Q: What does ML-r²SCAN+U give for BaMnVRuO6 (R3)?
A: The electron effective mass mn* (density of states) is 7 m0.

Task: estimate the ML-r2SCAN result for Ag3Ca (No. 166) (remark: probably metallic, and in good metals electrons carry most of the heat).
Answer: κ_min 0.53 W/mK

Q: What does ML-r2SCAN give for Zn2RuZr (No. 139)?
A: The imaginary part of the dielectric constant due to interband transitions at 2 eV is 23.

Q: What does ML-r²SCAN+rVV10 give for BiZrTe2 (No. 11)?
A: The lowest plasma frequency ωp is 1.9 eV.